Approximate values from a learned model for materials that may not exist (not calculations)

ML-r²SCAN+U run on Ni8O2(TeO6)(AsO4)2 (space group P21/c) finished: hole mass parallel to the c-axis = 9 m₀
ML-r²SCAN+rVV10 run on Cu3P4 (space group Fdd2) finished: hole mass parallel to the c-axis = 1.0 m₀
ML-r²SCAN+rVV10 run on SnNbF6 (space group P42/nmc) finished: hole mass parallel to the c-axis = 9 m₀
ML-DFT-r2SCAN run on Sn2HgF6 (space group Immm) finished: hole mass parallel to the c-axis = 2.8 m₀
ML-r²SCAN+rVV10 run on Pb2ScGaCl6 (space group Pbcn) finished: hole mass parallel to the c-axis = 2.5 m₀
ML-r²SCAN+U run on MgTiZr(PO4)3 (space group R3c) finished: hole mass parallel to the c-axis = 20 m₀
ML-DFT-r2SCAN run on SrLi2Gd2Se2S3 (space group I4/mmm) finished: hole mass parallel to the c-axis = 2.1 m₀
ML-r²SCAN+rVV10 run on AgAs15 (space group P-1) finished: hole mass parallel to the c-axis = 0.6 m₀
ML-r²SCAN+rVV10 run on Cs2Re3Si7As12 (space group I4/mmm) finished: hole mass parallel to the c-axis = 1.4 m₀
ML-DFT-r2SCAN run on La5NaS8 (space group I-4) finished: hole mass parallel to the c-axis = 2.5 m₀
ML-DFT-r2SCAN run on NaCuZrS3 (space group Cmcm) finished: hole mass parallel to the c-axis = 0.9 m₀
ML-r²SCAN+rVV10 run on Sr2Au2Se5 (space group Ima2) finished: hole mass parallel to the c-axis = 1.1 m₀
ML-DFT-r2SCAN run on CoRu2Xe5F22 (space group Fmmm) finished: hole mass parallel to the c-axis = 8 m₀
ML-r²SCAN+U+rVV10 run on Rb3Mn2I2H5 (space group I4/mmm) finished: hole mass parallel to the c-axis = 7 m₀
ML-r²SCAN+rVV10 run on C2H6RbO6As (space group Cm) finished: hole mass parallel to the c-axis = 10 m₀
ML-DFT-r2SCAN run on LaCd2InO6 (space group R3) finished: hole mass parallel to the c-axis = 4 m₀
ML-r²SCAN+rVV10 run on ZnIn2SiAs4 (space group I-42m) finished: hole mass parallel to the c-axis = 0.4 m₀
ML-r²SCAN+U run on BaScFeO4 (space group Pnma) finished: hole mass parallel to the c-axis = 7 m₀
ML-r²SCAN+rVV10 run on Cs2ZnCl4 (cesium tetrachlorozincate) (space group Pnma) finished: hole mass parallel to the c-axis = 7 m₀
ML-DFT-r2SCAN run on AgBi(CO3)2 (space group P2/m) finished: hole mass parallel to the c-axis = 6 m₀
ML-r²SCAN+rVV10 run on CsNaLiSb (space group R-3m) finished: hole mass parallel to the c-axis = 8 m₀
ML-DFT-r2SCAN run on Cs3(B12H12)Cl (space group R-3m) finished: hole mass parallel to the c-axis = 4 m₀
ML-DFT-r2SCAN run on BiAcO2Se (space group I4mm) finished: hole mass parallel to the c-axis = 4 m₀
ML-DFT-r2SCAN run on BiNbO4 (space group Pnc2) finished: hole mass parallel to the c-axis = 2.1 m₀
ML-DFT-r2SCAN run on Ba3MgNbSbO9 (space group Cc) finished: hole mass parallel to the c-axis = 4 m₀
ML-DFT-r2SCAN run on RbWF6 (rubidium hexafluorotungstate(V)) (space group Fdd2) finished: hole mass parallel to the c-axis = 24 m₀
ML-r²SCAN+rVV10 run on Cs9BaSr2Cd6Cl27 (space group P-3m1) finished: hole mass parallel to the c-axis = 7 m₀
ML-DFT-r2SCAN run on C10H13NOS (space group P-1) finished: hole mass parallel to the c-axis = 4 m₀
ML-DFT-r2SCAN run on Tl3WO3F3 (space group P422) finished: hole mass parallel to the c-axis = 2.9 m₀
ML-r²SCAN+U run on NiGaF5 (space group I-42d) finished: hole mass parallel to the c-axis = 13 m₀
ML-DFT-r2SCAN run on Ga2MoO6 (space group P63/mmc) finished: hole mass parallel to the c-axis = 1.9 m₀
ML-DFT-r2SCAN run on K3CoO3 (space group Cmcm) finished: hole mass parallel to the c-axis = 13 m₀